NbS₈Ti₃ in R3̄m, rhombohedral by ML-r2SCAN+rVV10 => interband ε2 (1 eV) 6
Ge₂In₆IrO₉ in Fm3̄m, cubic by ML-r2SCAN + spin-orbit coupling => conduction spin splitting 0 meV
SmSi2As3Pt5 in C2/m by ML-r2SCAN meta-GGA => hydrostatic bulk modulus 147 GPa
AsCu₂InIr₂MgPt in I4mm, tetragonal by ML-r2SCAN meta-GGA => interband ε2 (1 eV) 28
magnesium tantalate (MgTa₂O₆) in P3̄1m, trigonal by ML-r2SCAN+rVV10 => density 7.8 g/cm³
RuTa₆TiV₁₆ in F4̄3m, cubic by ML-r2SCAN meta-GGA => interband ε2 (0.5 eV) 69
ordered LiMg₀.₅Zn₀.₅As in P4̄m2, tetragonal by ML-r2SCAN meta-GGA => hole Frohlich coupling 0.7
AgIn₄Ti₂ in I4/mmm, tetragonal by ML-r2SCAN meta-GGA => resistivity times mean free path 24 ×10⁻¹⁶ Ω m²
Ca₂Mg₁₁Ru₃ in Cmmm, orthorhombic by ML-r2SCAN meta-GGA => highest plasma frequency 3.5 eV
Ni₅PtV₂ in I4/mmm, tetragonal by ML-r2SCAN meta-GGA => states at Fermi level 0.9 per eV per atom
La₃₁Zr in Pm3̄m, cubic by ML-r2SCAN meta-GGA => volume 37 Å³/atom
RhPt4Pd3 in I4/mmm by ML-r2SCAN meta-GGA => least unscreened plasma energy over polarisations 5.7 eV
Nb2P5 in Pnma by ML-r2SCAN meta-GGA => colour CIELAB (L*) 74
GeNiO₄ in Pnma, orthorhombic by ML-r2SCAN shifted to the HSE06 gap => refractive index at 589 nm (along c) 2.9
Cu₅Pt₆Sn in Immm, orthorhombic by ML-r2SCAN meta-GGA => wavelength (dip in reflectance) 570 nm
ordered Mg₀.₅Cd₀.₅Se in P4̄m2, tetragonal by ML-r2SCAN+rVV10 and r2SCAN => electron polaron binding 19 meV